Calculated results with some random noise added

Calculations on substitutional B on the Si site complexed with a N-site vacancy (BSi–VN) in beta-Si3N4 with approximate hybrid DFT (HSE06) (remark: B_Si–v_N(-4) can rearrange into a lower defect; the host may rearrange around B_Si–v_N(-4); B_Si–v_N(-4) may not be converged) yield a binding energy (positive if they attract) (B_Si(-1) + v_N(-3) → B_Si–v_N(-4)) of -1.35 eV.

Calculations on Ca on Al's site next to Y on Al's site in α-Al2O3 in R-3c with approximate hybrid DFT (HSE06) yield a binding energy (positive if they attract) (Ca_Al(+1) + Y_Al(+1) → Ca_Al–Y_Al(+2)) of 0.54 eV.